Machine-learning estimates, not calculations

Formula; Symmetry; System; Theory; Reaction energy gain for Ta_Hf(0) + Ti_Hf(-1) → Ta_Hf–Ti_Hf(-1) [eV]
monoclinic HfO2; P21/c; Ta on Hf's site next to Ti on Hf's site; surrogate HSE06; 0.12